Neural-network predictions for real and hypothetical materials.

Crystal & Symmetry & Theory & κL (avg., isotopically pure, 300 K, r2SCAN-BTE) [W/m-K] \\
\hline
Cs2Sr3Te4 & Ibam & ML-r2SCAN+rVV10 & 0.6 \\